crystal & space group & case & theory & migration energy [eV] \\
\hline
KAs4O6(N3) & P6/mmm & As migration by the vacancy mechanism, charge: 3, path: the easiest & ML-r2SCAN on a learned potential's paths & 1.04 \\
orthorhombic Zn2SiS2 & Pmn2_1, no. 31 & diffusion of interstitial S, path: the easiest & ML-HSE06 on a learned potential's paths & 0.75 \\
AlNb3O9 & P-62m & Al migration by the vacancy mechanism, charge: 3, path: the easiest & ML-r2SCAN on a learned potential's paths & 1.91 \\
rhombohedral ZnCo2SnO6 & R3, no. 146 & migration of the Zn vacancy, ion charge: 2, path: the easiest & ML-r2SCAN on a learned potential's paths & 1.93 \\
monoclinic LiGa5S6 & P2_1/m, no. 11 & diffusion of interstitial S, path: the easiest & ML-HSE06 on a learned potential's paths & 0.99 \\
orthorhombic La2CuTiS5 & Cmc2_1, no. 36 & migration of the Ti vacancy, ion charge: 1, path: the easiest & ML-r2SCAN on a learned potential's paths & 1.82 \\
rhombohedral CdZn4S5 & R3m, no. 160 & diffusion of interstitial S, path: the easiest & ML-HSE06 on a learned potential's paths & 0.45 \\
monoclinic Li2BaW2O8 & P2_1/c, no. 14 & migration of the O vacancy, ion charge: -2, path: the easiest & ML-r2SCAN on a learned potential's paths & 0.61 \\
monoclinic Sr3La(CN2)2F5 & Cm, no. 8 & diffusion of interstitial Sr, ion charge: 2, path: the easiest & ML-r2SCAN on a learned potential's paths & 0.97 \\
Al4Cu12Ni3Au4 & P4mm & Au migration by the interstitial mechanism, path: the easiest & ML-r2SCAN on a learned potential's paths & 0.34 \\
tetragonal Y3MgIn4 & P4/mmm, no. 123 & diffusion of interstitial In, path: the easiest & ML-r2SCAN on a learned potential's paths & 0.35 \\
Sr2Sc3BiS8O24 & C2 & Sr migration by the vacancy mechanism, charge: 2, path: the easiest & ML-HSE06 on a learned potential's paths & 1.65 \\